Surrogate-model predictions

Compound, Functional, Remark, Work of separation [J m⁻²]
cubic TmIn₃(110)/monoclinic neodymium phosphate (001), ML-estimated r2SCAN+rVV10, this method failed a lab check: work of separation, 1.33
cubic LaNi₂(100)/orthorhombic nickel germanide (101), ML-estimated r2SCAN+rVV10, -, 2.91
Im-3m Nb(110) on P4/mbm Nb3Si2(110), ML-estimated r2SCAN+rVV10, -, 4.4
hexagonal tantalum disilicide (0001)/rhombohedral nickel subsulfide (01-12), ML-estimated r2SCAN+rVV10, -, 3.56
tetragonal zinc tin arsenide (110)/tetragonal silver indium sulfide (110), ML-estimated r2SCAN+rVV10, -, 1.32
P-421c Pd4Se(100) on Fm-3m DyH2(110), ML-estimated r2SCAN+rVV10, -, 3.12
tetragonal molybdenum dioxide (101)/orthorhombic yttrium orthoferrite (001), ML-estimated r2SCAN+rVV10, this method failed a lab check: work of separation, 1.91
cubic Cu₃VS₄(100)/orthorhombic silver(III) oxide (010), ML-estimated r2SCAN+rVV10, -, 1.62
cubic scandium trialuminide (100)/tetragonal BaNb₄O₆(100), ML-estimated r2SCAN+rVV10, -, 3.11
Fm-3m ScAs(100) on I41/a BaWO4(112), ML-estimated r2SCAN+rVV10, this method failed a lab check: work of separation, 0.82
cubic ThRh₃(111)/rhombohedral arsenic(0001), ML-estimated r2SCAN+rVV10, -, 2.36
P63/mmc PtSn(10-11) on Cmcm BaZnOS(001), ML-estimated r2SCAN+rVV10, this method failed a lab check: work of separation, 1.09
I4/mcm Hf2Si(101) on Pm-3m LaMg(100), ML-estimated r2SCAN+rVV10, -, 2.23
Pnnm OsAs2(010) on P63/mmc WS2(0001), ML-estimated r2SCAN+rVV10, -, 0.45
R-3 La4Ti3O12(0001) on Pna21 BeSiN2(100), ML-estimated r2SCAN+rVV10, -, 2.8
cubic LuMg(100)/triclinic CaGe₂O₅(010), ML-estimated r2SCAN+rVV10, this method failed a lab check: work of separation, 2.18